Machine-learning estimates, not calculations

Task: estimate the estimated r2SCAN+rVV10 result for I4/mmm NbGa3(101) on P63mc InN(0001)A (remark: this method failed a lab check: work of separation).
Answer: work of separation 2.7 J/m²

Q: What does estimated r2SCAN+rVV10 give for bcc W(110)/orthorhombic ScSi(010)?
A: The work of separation is 3.5 J/m².

Q: What does estimated r2SCAN+rVV10 give for Ca(111) on BaWO4(101) (scheelite structure) (remark: this method failed a lab check: a work of adhesion's change between two substrates)?
A: The work of separation is 0.8 J/m².

Q: What does estimated r2SCAN+rVV10 give for C2/m Nb6C5(021) on Cmcm ScSi(010)?
A: The work of separation is 2.6 J/m².

Q: What does estimated r2SCAN+rVV10 give for hexagonal TiB2(10-12)/half-Heusler YNiSb(100) (remark: this method failed a lab check: work of separation)?
A: The work of separation is 3.1 J/m².

Task: estimate the estimated r2SCAN+rVV10 result for Pt(111) on NiSi(011) (MnP structure) (remark: this method has passed no lab check, and failed one on pairs that react).
Answer: work of separation 4 J/m²

Q: What does estimated r2SCAN+rVV10 give for CdSb-type ZnAs(001)/cubic PbS(100)?
A: The work of separation is 0.5 J/m².

Q: What does estimated r2SCAN+rVV10 give for a film of CuAu(101) on ThO2(110) (remark: this method failed a lab check: a work of adhesion's change between two substrates)?
A: The work of separation is 1 J/m².

Task: estimate the estimated r2SCAN+rVV10 result for I41md TaP(001) on I4/mmm Sr4As2O(110) (remark: this method failed a lab check: work of separation).
Answer: work of separation 1.3 J/m²

Q: What does estimated r2SCAN+rVV10 give for rhombohedral BaSiF6(10-10)/cubic CsPbF3(100)?
A: The work of separation is 0.4 J/m².

Q: What does estimated r2SCAN+rVV10 give for delafossite PtCoO2(0001)/rhombohedral NiS(11-20)?
A: The work of separation is 3.7 J/m².

Q: What does estimated r2SCAN+rVV10 give for a film of RuAl(110) on N-terminated Ta2N(−12−11) (remark: this method has passed no lab check, and failed one on pairs that react)?
A: The work of separation is 4 J/m².

Q: What does estimated r2SCAN+rVV10 give for Pm-3m Ni3Si(110) on P213 RuSi(110) (remark: this method failed a lab check: work of separation)?
A: The work of separation is 5 J/m².

Task: estimate the estimated r2SCAN+rVV10 result for zinc-blende ZnTe(111)A/rhombohedral Bi2Se3(0001).
Answer: work of separation 0.3 J/m²

Q: What does estimated r2SCAN+rVV10 give for rhombohedral NiS(10-11)/cubic ScPt3(100)?
A: The work of separation is 2.7 J/m².

Task: estimate the estimated r2SCAN+rVV10 result for tetragonal Hf3Ge2(110)/bcc Li(110).
Answer: work of separation 2.1 J/m²

Q: What does estimated r2SCAN+rVV10 give for a film of Zr(0001) on MoB2(01−12) (remark: this method has passed no lab check, and failed one on pairs that react)?
A: The work of separation is 4.8 J/m².

Q: What does estimated r2SCAN+rVV10 give for cubic LiZn(111)/hexagonal WSe2(0001) (remark: this method failed a lab check: work of separation)?
A: The work of separation is 0.6 J/m².

Task: estimate the estimated r2SCAN+rVV10 result for Fm-3m KBr(110) on Fm-3m Rb2S(110).
Answer: work of separation 0.3 J/m²

Q: What does estimated r2SCAN+rVV10 give for orthorhombic K2PtS2(001)/cubic HfO2(111)?
A: The work of separation is 0.4 J/m².

Task: estimate the estimated r2SCAN+rVV10 result for cubic LaSe(100)/cubic MgSe(100) (remark: this method failed a lab check: work of separation).
Answer: work of separation 0.7 J/m²

Q: What does estimated r2SCAN+rVV10 give for tetragonal VNi3(101)/trigonal Ag2F(10-10)?
A: The work of separation is 3.1 J/m².

Task: estimate the estimated r2SCAN+rVV10 result for hexagonal TaB2(10-12)/cubic HfPdSn(100) (remark: this method failed a lab check: work of separation).
Answer: work of separation 3.6 J/m²

Task: estimate the estimated r2SCAN+rVV10 result for Fm-3m TaN(100) on Pm-3n Cr3Si(100).
Answer: work of separation 4.3 J/m²